{"formula": "Ge₂MgO₇Sr₂", "sg": "#15", "xc": "ML-HSE06 with spin-orbit coupling", "estimated VBM–CBM gap [eV]": 5.39}
{"formula": "Rb2ScZnSb2Cl13", "sg": "Cm", "xc": "ML-hybrid DFT (HSE06)", "estimated VBM–CBM gap [eV]": 4.20}
{"formula": "chromium calcium oxide (CrCa₂O₅)", "sg": "#25", "xc": "ML-hybrid DFT (HSE06)", "estimated VBM–CBM gap [eV]": 2.28}
{"formula": "CuInSTe", "sg": "#24", "xc": "ML-HSE06+D3", "estimated VBM–CBM gap [eV]": 0.94}
{"formula": "S₁₀Se₅Si₄Sn₈Te", "sg": "#1", "xc": "ML-G0W0 with spin-orbit coupling", "estimated VBM–CBM gap [eV]": 2.30}
{"formula": "strontium bismuth telluride (SrBi₄Te₇)", "sg": "#164", "xc": "ML-GW (G₀W₀@r2SCAN)", "estimated VBM–CBM gap [eV]": 0.98}
{"formula": "Fe₃Mn₂O₁₁P₂", "sg": "#7", "xc": "ML-hybrid DFT (HSE06)", "estimated VBM–CBM gap [eV]": 2.39}
{"formula": "yttrium tantalum technetium oxide (Y₁₁Ta₄TcO₂₈)", "sg": "#1", "xc": "ML-hybrid DFT (HSE06)", "estimated VBM–CBM gap [eV]": 2.65}
{"formula": "strontium vanadium oxide (Sr₈V₆O₁₉)", "sg": "#5", "xc": "ML-hybrid DFT (HSE06)", "estimated VBM–CBM gap [eV]": 1.46}
{"formula": "yttrium indium telluride (YIn₃Te₄)", "sg": "#166", "xc": "ML-hybrid DFT (HSE06)", "estimated VBM–CBM gap [eV]": 0.00}
{"formula": "zinc vanadium oxide (Zn₂V₂O₇)", "sg": "#15", "xc": "ML-hybrid DFT (HSE06)", "estimated VBM–CBM gap [eV]": 4.07}
{"formula": "Ge₇Rb₈S₈Se₁₆SiTl₈", "sg": "#12", "xc": "ML-hybrid DFT (HSE06)", "estimated VBM–CBM gap [eV]": 2.46}
{"formula": "CO₂Si₂", "sg": "#5", "xc": "ML-hybrid DFT (HSE06)", "estimated VBM–CBM gap [eV]": 4.44}
{"formula": "MgCO3·3H2O", "sg": "P21/c", "xc": "ML-hybrid DFT (HSE06)", "estimated VBM–CBM gap [eV]": 7.08}
{"formula": "scandium sulfide (Sc₂S₃)", "sg": "#11", "xc": "ML-hybrid DFT (HSE06)", "estimated VBM–CBM gap [eV]": 2.15}
{"formula": "GaAlO2", "sg": "Ima2", "xc": "ML-hybrid DFT (HSE06)", "estimated VBM–CBM gap [eV]": 1.22}